## NaAgCu2O4 in P-1, (010) surface
ML-r2SCAN+U results
surface energy: 0.5 J/m^2

## SnO2 in Pbcn, (111) surface
ML-r2SCAN+U results
surface energy: 1.6 J/m^2

## Rb3SnTe3 in C2/c, (001) surface
ML-r2SCAN+rVV10 results
surface energy: 0.3 J/m^2

## NiSi in C2/m, (401) surface
ML-r²SCAN results
surface energy: 1.7 J/m^2

## Sc₂Ir₅AlSi₂(001) surface in P4/mbm, #127
ML-r²SCAN results
surface energy: 2.2 J/m^2

## Pb₂K₃Br₇(100) surface in Cmc2₁, #36
ML-r²SCAN results
surface energy: 0.1 J/m^2

## Sm₃Sb₂Te₄Mo₃Ru₃(101̄0) surface in P3m1, #156
ML-GGA-PBEsol results
surface energy: 1.0 J/m^2

## LaN₂(101̄1) surface in P6/mmm, #191
ML-r²SCAN results
surface energy: 0.8 J/m^2

## LaPt2O4 in C2/m, (51-2) surface
ML-r²SCAN results
surface energy: 0.9 J/m^2

## La₂MgAl(103̄) surface in P2₁/m, #11
ML-r²SCAN results
surface energy: 0.9 J/m^2

## Mn₂Al₃Ir₃Pt₁₂(100) surface in P4/mmm, #123
ML-r²SCAN results
surface energy: 2.2 J/m^2

## Li₂CaF₄(110) surface in Imma, #74
ML-r2SCAN+U results
surface energy: 0.5 J/m^2